| Crystal | Symmetry | Case | Theory | Remark | Result |
|---|---|---|---|---|---|
| Sb₄Ga | #125 | Ga/Sb site exchange, charge: 0 | ML-DFT-r2SCAN | - | energy to exchange two nearby atoms 0.82 eV |
| indium oxide fluoride | #166 | N_O defect | ML-DFT-HSE06 | further charges may be stable | transition level above valence band (0/-1) 2.24 eV |